Calculated results with some random noise added

Within approximate HSE06, In on Hf's site next to N on O's site in monoclinic HfO2 is found to have a E_C − ε(+1/-2) of 3.75 eV.